Surrogate-model predictions

surrogate HSE gives the Te-Co pair (Te_O–Coᵢ) in polar orthorhombic HfO₂ (Pca2₁) a binding energy (positive if they attract) (between neutral defects) of 0.56 eV.